Within ML-r2SCAN+rVV10 with HSE06 band edges, Zr_Mg in monoclinic Mg3Se2S in Cc, no. 9 (growth conditions most conducive to defect formation) (remark: further charges may be stable) is found to have a midgap formation energy of 1.21 eV. Within ML-r2SCAN, the (001) surface of LaHfC2 in P4/nmm is found to have a work function Φ of 2.37 eV. monoclinic Mg3P2 in C2/m, no. 12 was studied in ML-r2SCAN and r2SCAN+rVV10, where its ε(0) equals 15.7. Within ML-r2SCAN+rVV10, CuZn(110) deposited on ZrSiO4(101) (remark: this method failed a lab check) is found to have a reversible work per unit area to separate the interface into two free surfaces of 1.08 J/m^2. Within ML-HSE06+SOC, a GaAs/HgZnSe (Hg content 12.5%) heterostructure on a (001) Zn0.875Cd0.125Se substrate (remark: this method failed a lab check) is found to have a valence band discontinuity ΔEv (positive if higher in GaAs) of 0.74 eV. amorphous Al46Si31Ti23 oxide was studied in ML-r2SCAN (remark: a learned potential made the glass), where its predicted Eg (with band tails) equals 3.10 eV. Pd(001) deposited on MgF2(101) was studied in ML-r2SCAN+rVV10 (remark: this method failed a lab check), where its reversible work per unit area to separate the interface into two free surfaces equals 0.63 J/m^2. amorphous S17B23Se42Te18 was studied in ML-r2SCAN+rVV10 (remark: a learned potential made the glass), where its density equals 3.85 g/cm3.